Machine-learning estimates, not calculations

When the first-neighbour pair formed by the Re-on-Zn substitution and P on the O sublattice in B4 ZnO is calculated with ML-HSE06, the binding energy (positive if they attract) (P_O(-1) + Re_Zn(+2) → P_O–Re_Zn(+1)) is 1.73 eV.
When an interstitial potassium atom adjacent to a substitutional vanadium atom in Si is calculated with ML-HSE06, the binding energy of the complex (positive means attraction) for neutral defects is 0.86 eV.
We ran surrogate HSE06 on Re at a site normally held by Hf adjacent to Ag on the Hf sublattice in monoclinic HfO2 and found that its equilibrium binding energy at the host's own trapped hole's level is -0.33 eV.
We ran ML-predicted HSE06 on Cd substituting for Al paired with a vacant O site in α-Al2O3 [R-3c] and found that its association energy for Cd_Al(0) + v_O(+2) → Cd_Al–v_O(+2) is 0.93 eV.
We ran ML-HSE06 on a complex of Mg at a site normally held by Si and substitutional S on the C site at nearest-neighbour separation in 4H-SiC and found that its binding energy (attraction positive) for Mg_Si(-2) + S_C(+2) → Mg_Si–S_C(0) is 2.67 eV.
We ran surrogate HSE06 on iron replacing a zinc atom paired with tantalum replacing an indium atom in InGaZnO4 [P2/m] (an ordered alloy) and found that its binding energy for all-neutral constituents is 0.16 eV.